formula & symmetry & theory & electron density of states mass [m_e] \\
\hline
tetragonal InAgSi$_{2}$As$_{4}$ & I-4 & ML-DFT-r2SCAN & 0.080 \\
trigonal IrMoLaO$_{6}$ & P312 & ML-r²SCAN+U & 5.4 \\
LaCrO4Cl & P21/c & ML-r²SCAN+U & 6.5 \\
trigonal SrTe$_{2}$O$_{7}$ & P3$_{1}$ & ML-DFT-r2SCAN & 0.49 \\
triclinic Li$_{3}$TiO$_{3}$NH$_{2}$ & P-1 & ML-DFT-r2SCAN & 7.5 \\
(C8H14N2)B2 & P-1 & ML-r²SCAN+rVV10 & 5.0 \\
RbNi2AuF8 & Pm & ML-DFT-r2SCAN & 7.4 \\
monoclinic NiPbP$_{2}$O$_{7}$ & P2$_{1}$/c & ML-DFT-r2SCAN & 18.1 \\
CdOsBr6 & C2/m & ML-r²SCAN+rVV10 & 7.8 \\
monoclinic La$_{2}$CeRb$_{2}$S$_{6}$ & C2/m & ML-r²SCAN+rVV10 & 34 \\
rhombohedral LiAsF$_{6}$ & R-3 & ML-DFT-r2SCAN & 1.10 \\
orthorhombic TiY$_{2}$SrN$_{4}$ & Cmcm & ML-DFT-r2SCAN & 0.79 \\
rhombohedral Sn$_{16}$PoS$_{31}$ & R3m & ML-r²SCAN+rVV10 & 0.42 \\
monoclinic AlLiSiTeSe$_{2}$ & Cm & ML-r²SCAN+rVV10 & 0.82 \\
monoclinic OsNa$_{5}$O$_{6}$ & C2/m & ML-DFT-r2SCAN & 6.5 \\
triclinic Sn$_{2}$Na$_{3}$KCs$_{2}$Ge$_{4}$Sb$_{6}$ & P-1 & ML-r²SCAN+rVV10 & 0.88 \\
orthorhombic ScLiCaTeSe$_{2}$ & Cmcm & ML-r²SCAN+rVV10 & 1.36 \\
hexagonal Rb$_{2}$TaNbS$_{4}$ (rubidium tantalum niobium sulfide) & P$\bar{6}$m2, no. 187 & ML-DFT-r2SCAN & 1.87 \\
K5Bi5Te6O30 & C2/m & ML-DFT-r2SCAN & 1.19 \\
monoclinic Ga$_{7}$AlSb$_{8}$Se$_{24}$ & Cm & ML-r²SCAN+rVV10 & 0.91 \\
monoclinic RbSrB$_{3}$H$_{12}$ & C2/c & ML-DFT-r2SCAN & 1.84 \\
Na2B6H6 & Fm-3m & ML-DFT-r2SCAN & 1.90 \\
monoclinic Cu$_{2}$GaLa$_{4}$Sb$_{2}$Se$_{11}$ & P2$_{1}$ & ML-DFT-r2SCAN & 1.67 \\
Gd2TiO2F4 & P4/nmm & ML-DFT-r2SCAN & 5.0 \\
tetragonal Dy$_{2}$Ra$_{3}$O$_{5}$Cl$_{2}$ & I4/mmm & ML-DFT-r2SCAN & 0.44 \\
monoclinic ReAlCaN$_{4}$ & P2$_{1}$/m & ML-DFT-r2SCAN & 2.28 \\
monoclinic V$_{2}$TiO$_{7}$ & Cc & ML-r²SCAN+U+rVV10 & 1.57 \\
Ca2InGaO5 & P63/mmc & ML-DFT-r2SCAN & 0.38 \\
TeS2 & P-3m1 & ML-r²SCAN+rVV10 & 0.36 \\
monoclinic Pb$_{3}$SI$_{3}$F & P2$_{1}$/m & ML-r²SCAN+rVV10 & 0.63 \\
tetragonal TiLi$_{3}$NaO$_{4}$ & I4$_{1}$/a & ML-DFT-r2SCAN & 4.3 \\
LaMnF6 & P21/c & ML-r²SCAN+U & 11.7 \\